Machine-learning estimates, not calculations

Task: estimate the estimated r2SCAN+rVV10 result for Pnma TiSi (001) deposited on P6_3/mmc Dy (10-10).
Answer: separation work 2.8 J m⁻²

Q: What does estimated r2SCAN+rVV10 give for Fd-3m Bi2Ru2O7(111) on Pm-3m VTc(111)?
A: The separation work is 3.7 J m⁻².

Q: What does estimated r2SCAN+rVV10 give for P63/mcm Zr5Al3C(0001) on R-3m GaGeTe(0001) (remark: this method failed a lab check: work of separation)?
A: The separation work is 1.5 J m⁻².

Q: What does estimated r2SCAN+rVV10 give for P-4m2 AlInAs2 (100) [zincblende (110)] deposited on P2_13 OsSi (110)?
A: The separation work is 2.2 J m⁻².

Q: What does estimated r2SCAN+rVV10 give for Pnma PdGe (011) deposited on Fd-3m PrPt2 (100)?
A: The separation work is 2.8 J m⁻².

Task: estimate the estimated r2SCAN+rVV10 result for Fm-3m YB12(111) on P63/mmc Pt2B(0001).
Answer: separation work 4 J m⁻²

Q: What does estimated r2SCAN+rVV10 give for P4/mmm TiAlN2 (001) [rock salt (100)] deposited on P-42_1c Pd4S (110)?
A: The separation work is 3.2 J m⁻².

Q: What does estimated r2SCAN+rVV10 give for P4/mmm CuAu(001) on I4/mcm Zr2Ni(110)?
A: The separation work is 3.9 J m⁻².

Q: What does estimated r2SCAN+rVV10 give for R-3c AlF3 (01-12) deposited on P2/c ZnWO4 (010)?
A: The separation work is 0.7 J m⁻².

Q: What does estimated r2SCAN+rVV10 give for Fm-3m Cs2ZrCl6 (110) deposited on Cmcm CaPtO3 (110)?
A: The separation work is 0.7 J m⁻².

Task: estimate the estimated r2SCAN+rVV10 result for Imma BaAg2 (011) deposited on I4/m Zr5Te4 (110).
Answer: separation work 0.9 J m⁻²

Task: estimate the estimated r2SCAN+rVV10 result for Pm-3m FeNi3 (111) deposited on F-43m GaSb (110) (remark: this method failed a lab check: work of separation).
Answer: separation work 2.2 J m⁻²

Task: estimate the estimated r2SCAN+rVV10 result for W(110) on MgCO3(10−14) (calcite structure) (remark: this method failed a lab check: a work of adhesion's change between two substrates).
Answer: ideal work of separation (W_sep) 0.8 J m⁻²

Task: estimate the estimated r2SCAN+rVV10 result for P4/nmm ZrSiSe (001) deposited on Fd-3m PrPt2 (100).
Answer: separation work 1.2 J m⁻²

Q: What does estimated r2SCAN+rVV10 give for P4/mmm FePd (101) deposited on I4/mcm Cr5B3 (001)?
A: The separation work is 4.8 J m⁻².

Task: estimate the estimated r2SCAN+rVV10 result for the Ta (110)/TiSi-terminated Mn5Si3-type Ti5Si3 (10−11) interface (remark: this method has passed no lab check, and failed one on pairs that react).
Answer: ideal work of separation (W_sep) 4 J m⁻²